A fitted model's guesses for materials that may not exist

1. MnHf(SO4)3 (space group R3c): ML-DFT-HSE06 estimated band gap 5.67 eV
2. Pb16FeZr15O48 (space group P1): ML-DFT-HSE06 estimated band gap 2.46 eV
3. Cs2Rb3Na2Ag8V5O20 (space group I-42m): ML-DFT-HSE06 estimated band gap 3.11 eV
4. dipotassium tetrafluorozincate (space group Imma): ML-DFT-HSE06 estimated band gap 6.60 eV
5. HgMg3S4 (space group R3): ML-DD-RSH-CAM with spin-orbit coupling estimated band gap 3.74 eV
6. AgAlSn2As4 (space group R3m): ML-DFT-HSE06 estimated band gap 0.00 eV
7. Fe2PdS4 (space group Pmn2_1): ML-DFT-HSE06 estimated band gap 1.03 eV
8. Sr3MgHf2O8 (space group P2_1/c): ML-DFT-HSE06 estimated band gap 5.78 eV
9. CaLa2S4 (space group Pnma): ML-DD-r²SCANH with spin-orbit coupling estimated band gap 3.00 eV
10. Ba3Ca3Mo2N8 (space group P2_12_12_1): ML-DFT-HSE06 estimated band gap 3.28 eV
11. (O2)BeCo5 (space group P-1): ML-DFT-HSE06 estimated band gap 0.00 eV
12. Sn6S5 (space group C2/m): ML-DFT-HSE06 estimated band gap 0.00 eV
13. TlThF5 (space group P21/c): ML-DFT-HSE06 estimated band gap 5.95 eV
14. Dy3ScS6 (space group Ia-3): ML-HSE06 with spin-orbit coupling (remark: 4f levels left out) estimated band gap 2.85 eV
15. BiIn2Te4 (space group P4/nnc): ML-HSE06 with spin-orbit coupling estimated band gap 1.31 eV
16. Sr2Ta6S3I6Br10 (space group P-1): ML-DFT-HSE06 estimated band gap 1.31 eV